Machine-learning estimates.

Calculations on K₃Mn₂S₄ (C2/c) with ML-r²SCAN+rVV10 yield a spectral reflectance R(λ) at 650 nm of 10.3 %.

With ML-r²SCAN, we obtain for SrInZnGa₂ (I4̄m2) a dip position in the reflection spectrum of 566 nm.

Calculations on La₆Y₂AgSn₄N₅ (I4/mmm) with ML-r²SCAN yield a dip position in the reflection spectrum of 534 nm.

With ML-r²SCAN, we obtain for Mg2Zr3Ag (P4/nmm) a L* of 83.4.

Calculations on Ca5Rh2 (C2/c) with ML-r²SCAN yield a C12 of 26 GPa.

Calculations on GeAsSe(001) grown on Rb₂TeCl₆(111) with ML-r²SCAN+rVV10 yield an interface dipole Δ of 0.12 eV.

Calculations on a-Ta₀.₇Ti₀.₁₉Ba₀.₁₁O₂.₂₄ with ML-r²SCAN with HSE06's shift (remark: a learned potential made the glass; this method failed a lab check) yield a n at 633 nm of 2.110.

Calculations on P-3m1 CaMg2Sb2(0001) on Fm-3m CaO(100) with ML-r²SCAN+rVV10 with HSE06 band edges yield a conduction band offset (film relative to the substrate) of -0.95 eV.